Estimates, from a fitted model

Columns: ML-estimated room-temperature thermal conductivity [W/(m K)]; ML-estimated bulk modulus B [GPa]; ML-estimated formation enthalpy [eV/at.]; ML-estimated atomic volume Ω [Å³]; ML-estimated polycrystalline shear modulus [GPa]
Ge1 Zn2, 21.4 71 -0.04 18.0 36.2
Ge0.69Sn0.31O2, 28.8 212 -1.97 10.4 114
Ga2 Hg1 O4, 4.25 160 -1.72 11.9 47.5
P-1 Y2As5F21, 1.07 16.7 -2.76 15.7 11.1
Bi3 Ga1 O6, 1.37 76 -1.44 15.1 36.4
EuSb0.5P1.5Ag4, 7.2 66 -0.40 20 23.9
BiO9V3, 1.59 61 -2.13 13.4 30.3
Nd2 S13 Se5, 1.06 20.4 -0.58 25 11.6
Ba3 Gd1 O6 Rh1, 1.39 107 -2.78 16.3 49.9
RuAs1.6Ge0.4, 4.65 138 -0.37 16.7 80
Co0.1CuSn1.9S4, 1.28 61 -0.49 21 24.9
Mo1 Pd2 Si3, 18.1 186 -0.50 14.2 88
Ce1 Sb1 Tm1 (F-43m), 4.01 60 -0.98 30 31.7
Fe0.25Co0.75As, 7.2 147 -0.29 13.7 80
As8 Fe3 Si1, 4.63 127 -0.26 16.0 97
manganese monobromide, 2.43 23.1 -0.84 24 12.3